Surrogate-model predictions for real and hypothetical materials.

ML-r2SCAN meta-GGA predicts that Ti16Sr16O47S (Fmm2, No. 42) has an electron band mass of 1.03 mₑ. an ML model of a dielectric-dependent hybrid + SOC gives the junction between LaAlxY1−xO3 (x = 0.25) and LaxY1−xLuO3 (x = 0.5), pseudomorphic on YInO3(001) (remark: this method failed a lab check) a valence band step from La0.5Y0.5LuO3 to LaAl0.25Y0.75O3 of -0.36 eV. ML-r2SCAN+rVV10 with HSE06 band edges predicts that BaO (100) on top of Mg2Ge (110) has a valence band step from Mg2Ge to BaO of -2.81 eV. ML-RPBE predicts that a (210)-oriented Ru3C4S2 surface (Pm, No. 6) has an energy of hydrogen adsorption with the revised Perdew–Burke–Ernzerhof (RPBE) functional of -0.53 eV. ML-r2SCAN+rVV10 predicts that non-crystalline 86.4ZnO-8.5Ga2O3-5.1In2O3 (mol%) (remark: a learned potential made the glass) has a Young modulus of 94 GPa. ML-r2SCAN meta-GGA predicts that the (111) surface of Y6IrZn5 (Cmmm) has an E_surf of 1.28 J/m². ML-r2SCAN+rVV10 gives ordered Rb0.5K0.5ZnP (P-3m1, No. 164) (remark: without LO-TO splitting) a top zone-centre optical mode of 318 cm⁻¹. ML-r2SCAN+rVV10 predicts that Sn4Pt2Rh (R-3m, No. 166) has an enthalpy of formation of -0.49 eV per atom. ML-r2SCAN with HSE06 band edges predicts that a phosphorus monovacancy in ZnGeP2 (I-42d, No. 122) (in the growth that favours it most) (remark: further charges may be stable) has a midgap formation energy of 1.75 eV. ML-r2SCAN meta-GGA predicts that the (100) surface of CoCu5Ni5Ru (P-4) has an E_surf of 2.16 J/m². ML-HSE06 hybrid DFT gives AlOF (Pmn21) an estimated VBM–CBM gap of 6.82 eV. ML-r2SCAN+rVV10 predicts that a (10-10)-oriented In3Ac surface (P63/mmc, No. 194) has a workfunction of 3.12 eV.